Approximate values from a learned model for materials that may not exist (not calculations).

When triclinic TlNa<sub>3</sub>PbO<sub>4</sub> (thallium sodium lead oxide) [P-1] is calculated with ML-HSE, the estimated VBM–CBM gap is 2.81 eV. When orthorhombic Br18 Sc8 Si3 Tl4 [Pmn2<sub>1</sub>] is calculated with ML-HSE, the estimated VBM–CBM gap is 1.08 eV. We ran ML-HSE on TiMo3N4 [P-6m2] and found that its estimated VBM–CBM gap is 0.00 eV. When triclinic Ag2 As2 Cs1 Li2 Rb1 [P-1] is calculated with ML-HSE, the estimated VBM–CBM gap is 1.57 eV. When Rb10Na5Fe3O12 [Pnma] is calculated with ML-HSE, the estimated VBM–CBM gap is 3.21 eV. We ran ML-HSE on SrTiV(PO4)3 [Cc] and found that its estimated VBM–CBM gap is 2.59 eV. When orthorhombic Fe<sub>2</sub>Hf<sub>5</sub>N<sub>8</sub> (iron hafnium nitride) [Pnma] is calculated with ML-HSE, the estimated VBM–CBM gap is 0.45 eV. When monoclinic As2 Mn1 O8 Sr1 [C2/m] is calculated with ML-HSE, the estimated VBM–CBM gap is 3.51 eV. We ran ML-HSE on monoclinic Ca2 O3 [P2/c] and found that its estimated VBM–CBM gap is 5.15 eV. When triclinic In2 Li4 P5 Rb5 Te4 [P-1] is calculated with ML-GW (G0W0@r2SCAN), the estimated VBM–CBM gap is 2.61 eV. We ran ML-HSE on orthorhombic Ag1 As1 Cu2 S4 [Pmn2<sub>1</sub>] and found that its estimated VBM–CBM gap is 1.29 eV. When monoclinic Ta<sub>7</sub>Ga<sub>7</sub>Se<sub>20</sub> (tantalum gallium selenide) [Pc] is calculated with ML-HSE, the estimated VBM–CBM gap is 0.25 eV. When Fr6InSb3 [P21/m] is calculated with ML-G0W0 with spin-orbit coupling, the estimated VBM–CBM gap is 0.90 eV. We ran ML-GW (G0W0@HSE06) on orthorhombic As4 Se3 Te3 [P222] and found that its estimated VBM–CBM gap is 1.02 eV. When cubic KBaAs (potassium barium arsenide) [F-43m] is calculated with ML-HSE, the estimated VBM–CBM gap is 1.65 eV. We ran ML-HSE on monoclinic Sm<sub>3</sub>ScO<sub>7</sub> (samarium scandium oxide) [Pm] (remark: 4f levels left out) and found that its estimated VBM–CBM gap is 5.01 eV. When monoclinic Mn8 O26 Si1 Sr1 V1 [C2/c] is calculated with ML-HSE, the estimated VBM–CBM gap is 1.94 eV. We ran ML-HSE on trigonal Lu<sub>2</sub>YC (lutetium yttrium carbide) [P3m1] and found that its estimated VBM–CBM gap is 0.00 eV. When Sr4BiNTe [I4mm] is calculated with ML-HSE, the estimated VBM–CBM gap is 1.38 eV. When CsNa3S2 [C2/m] is calculated with ML-HSE, the estimated VBM–CBM gap is 3.43 eV. We ran an ML model of an optimally tuned hybrid with spin-orbit coupling on monoclinic CaCdI<sub>4</sub> (calcium cadmium iodide) [C2] and found that its estimated VBM–CBM gap is 4.57 eV. We ran ML-HSE on monoclinic Ag1 Mo1 O8 Se1 V1 [P2<sub>1</sub>/c] and found that its estimated VBM–CBM gap is 2.99 eV. We ran ML-HSE on Cu3GeO4 [Cmcm] and found that its estimated VBM–CBM gap is 1.81 eV. When orthorhombic Ge5 Mn2 N8 [Cmc2<sub>1</sub>] is calculated with ML-HSE, the estimated VBM–CBM gap is 2.66 eV. When monoclinic Cu1 Se1 Sn1 Te1 [P2<sub>1</sub>/c] is calculated with ML-G0W0@HSE06 with spin-orbit coupling, the estimated VBM–CBM gap is 0.72 eV. When monoclinic Al4 C2 S1 Se1 [P2<sub>1</sub>] is calculated with ML-HSE, the estimated VBM–CBM gap is 3.00 eV. We ran ML-HSE on Dy2Au2Sn [P42/mnm] (remark: 4f levels left out) and found that its estimated VBM–CBM gap is 0.00 eV. When orthorhombic KNiUSe<sub>3</sub> (potassium nickel uranium selenide) [Cmcm] is calculated with ML-HSE, the estimated VBM–CBM gap is 1.07 eV. When triclinic Be2 H12 K1 Si2 Sr2 [P-1] is calculated with ML-HSE, the estimated VBM–CBM gap is 2.82 eV. When tetragonal Po1 Sr2 Te1 [P4/nmm] is calculated with ML-HSE, the estimated VBM–CBM gap is 2.19 eV. We ran ML-HSE on monoclinic Fe1 Ge7 O32 V8 [Cm] and found that its estimated VBM–CBM gap is 2.03 eV. When orthorhombic Co3 I1 O7 [Cmcm] is calculated with ML-HSE, the estimated VBM–CBM gap is 2.28 eV.